compound, symmetry, theory, bulk modulus [GPa]
C₃H₁₀Th₁₀O, P-1, ML-r2SCAN+rVV10, 104
K₂Co₂PdO₄, Pca2₁, ML-DFT (r2SCAN), 48.9